# Predictions of a model fitted to DFT for real and hypothetical materials (not simulated directly)

Co2Ge in Pnma was studied in ML-r2SCAN, quasi-harmonic to first order, where its direction-averaged linear expansion coefficient αL(300 K) computed with the r2SCAN functional equals 14.0 ×10⁻⁶ K⁻¹.
The (011) surface plane of Hf₃Ti₂Ga₆ in Pmmn, no. 59 was studied in ML-DFT-r2SCAN, where its surface energy γ equals 1.79 J/m^2.
Within ML-DFT-r2SCAN, AcH(CN₂) in P2₁/m, no. 11 is found to have a CBM effective mass of 1.09 m0.
Ta₄AlSi in I422, no. 97 was studied in ML-DFT-r2SCAN, where its electron-phonon resistivity at 300 K equals 35.2 uOhm cm.